README: all listed values are machine-learned estimates of what the stated method would give and should not be cited as calculations or measurements. Some random noise has been added.

When the Si_Ge substitutional defect where Y3Si5 (AlB2 type with ordered vacancies) meets Ge(001) (remark: an idealized interface) is treated with ML-predicted r2SCAN, the segregation energy (best interface site versus semiconductor bulk, negative values favour pile-up) is 0.3 eV.
As for Si (Fd-3m) with substitutional W sitting right next to the H_i defect, the neutral complex binding energy with ML-predicted HSE06 comes out at 2.4 eV.
In this work, the defect-pair binding energy for the nearest-neighbour configuration of a single Si atom replacing Al and Sb occupying one As site in AlAs (F-43m) (remark: all defects neutral) at the ML-predicted HSE06 level is 0.54 eV.
Here the binding energy (separated minus paired, all defects neutral) for SiGe, ordered as zinc blende (the real alloy is random) with Li substituting for Ge sitting right next to one W atom in an interstitial position is given by ML-predicted HSE06 as about 2.0 eV.
In the case of a film of Al(001) on molybdenum disilicide-type MoSi2(001) with an amount of B equivalent to 0.50 ML at the interface (remark: this method has passed no lab check, and failed one on pairs that react), the interfacial work of separation from ML-predicted r2SCAN+rVV10 is 2.8 J/m².
The trap binding energy (last interstitial only, all species neutral, positive if trapped) for interstitial S trapped by a single SeV defect in Ge (Fd-3m), according to ML-predicted HSE06, is about 2.97 eV.
Evaluating the defect binding energy (pair and separate parts all uncharged, positive means bound) for SiGe (F-43m) containing the N_i defect and one C atom in an interstitial position as nearest neighbours with ML-predicted HSE06 gives 2.7 eV.
In this work, the interstitial trapping energy for the defect in Si made by adding Na at an interstitial site to a monovacancy with one B substituted in its first shell (remark: all defects neutral) at the ML-predicted HSE06 level is 3.2 eV.
Checked the ML-predicted r2SCAN segregation energy (best interface site versus semiconductor bulk, negative values favour pile-up) for Ti3Rh5 (relaxed from COD 1523696) on Si(111) with the Al_i defect at the interface (remark: an idealized interface) and got -3.03 eV.
With ML-predicted HSE06, the binding energy for Nb occupying one Mg site in the first coordination shell of the Mg vacancy in MgO (Fm-3m) (remark: all defects neutral) is 5.5 eV.
For the interfacial work of separation of the Mo(110)-on-Mo-ended SrMoO3(001) (cubic perovskite structure) interface carrying a sheet density of 6.4e14 O atoms per cm² (remark: this method has passed no lab check, and failed one on pairs that react), ML-predicted r2SCAN+rVV10 yields about 1.7 J/m2.
The short answer is that the ML-predicted HSE06 binding energy for a pair of adjacent defects in zinc-blende GaSb comprising the Ca_Ga substitutional defect and the Li_Ga substitutional defect (remark: all defects neutral) is about 0.8 eV.
Entry for a layer of Ag(111) on a substrate of tetragonal zirconia-type ZrO2(001) with 1.2e15 Cl atoms per square centimetre sandwiched between them (remark: this method failed a lab check: a work of adhesion's change between two substrates): ML-predicted r2SCAN+rVV10 relaxed work of adhesion = about 0.4 J/m2.
When the Li interstitial placed at the Sr5Ge3-on-Si(110) interface (remark: an idealized interface) is treated with ML-predicted r2SCAN, the segregation energy (final minus initial energy as the dopant leaves the semiconductor interior for the best interface site) is about -0.4 eV.
ML-predicted r2SCAN puts the minimum segregation energy (interface minus semiconductor interior, at the most favourable site) for substitutional Be on the Si site at the buried interface of PdSn3 (relaxed from COD 1536193)-covered Si(110) (remark: an idealized interface) at -1.4 eV.
